According to ML-r2SCAN+rVV10, copper indium tin sulfide (CuInSn3S8) (space group R3m, #160) (calculated at 300 K) has a lattice thermal conductivity κl in the absence of isotopic disorder of 4.2 W/mK.